{"compound": "stack of two AgSe monolayers", "method": "ML-r2SCAN+rVV10", "remark": "this method failed a lab check", "ideal work of separation [J m⁻²]": 0.383}
{"compound": "amorphous Lu2O3 on monolayer MoS2", "method": "ML-r2SCAN with hybrid band edges", "remark": "a learned potential made the glass; this method failed a lab check", "conduction band offset (CBO, Lu2O3 minus MoS2) [eV]": 3.18}
{"compound": "Ni2B(101) [I4/mcm]/BaCu2Se2(100) [Pnma]", "method": "ML-r2SCAN+rVV10 with HSE06 band edges", "remark": "this method failed a lab check", "barrier height ΦBn [eV]": 1.07}
{"compound": "amorphous SiO2–HfO2 dielectric stack incorporating an interlayer of germanium oxide", "method": "ML-r2SCAN", "remark": "a learned potential made the glass; this method failed a lab check; the HfO2 is largely crystalline", "threshold voltage shift [V]": -0.060}
{"compound": "junction between SrHf0.5Sn0.5O3 and SrSnO3, coherently strained to (001)-oriented PbSnO3", "method": "an ML model of a dielectric-dependent hybrid + spin-orbit coupling", "remark": "this method failed a lab check", "CBO (SrSnO3 − SrHf0.5Sn0.5O3) [eV]": -2.61}
{"compound": "Ni2FeIn", "space_group": "Pmma, no. 51", "method": "ML-r2SCAN", "formation enthalpy [eV per atom]": -0.06}
{"compound": "(110)-oriented Ni7Ga3 surface", "space_group": "Amm2, no. 38", "method": "ML-r2SCAN", "γ_surf [J m⁻²]": 1.88}
{"compound": "ML SnO in contact with graphite", "method": "ML-r2SCAN+rVV10 with HSE06 band edges", "remark": "this method failed a lab check", "barrier height ΦBn [eV]": 2.38}
{"compound": "CuVAlF6", "space_group": "P312, no. 149", "method": "ML-r2SCAN", "high-frequency dielectric constant": 2.55}
{"compound": "ZrNi2Ga/SiGe(110) stack", "method": "ML-r2SCAN with HSE06 band edges", "remark": "this method failed a lab check", "barrier height ΦBn [eV]": 0.57}
{"compound": "SrPbSiO5", "space_group": "C2/c, no. 15", "method": "ML-r2SCAN", "effective mass of holes [mₑ]": 2.56}
{"compound": "junction between In0.0625Ga0.9375As0.6875Sb0.3125 and AlAs, coherently strained to (001)-oriented InP", "method": "ML-HSE06 + spin-orbit coupling", "remark": "this method failed a lab check", "VBO (In0.0625Ga0.9375As0.6875Sb0.3125 − AlAs) [eV]": 0.75}
{"compound": "YAl2InTe2S4", "space_group": "Pmn21, no. 31", "method": "ML-r2SCAN", "high-frequency dielectric constant ε∞ (r2SCAN)": 5.71}
{"compound": "CuCrTiO4", "space_group": "P2/m, no. 10", "method": "ML-HSE06", "estimated bandgap energy [eV]": 2.20}
{"compound": "Hf6PtN4", "space_group": "C2/m, no. 12", "method": "ML-r2SCAN", "bulk modulus [GPa]": 226}
{"compound": "TiSi2Se9", "space_group": "P3121, no. 152", "system": "temperature: 300", "method": "ML-r2SCAN+rVV10", "r2SCAN-BTE orientationally averaged lattice thermal conductivity at room temperature in the isotopically pure limit [W/(m K)]": 1.15}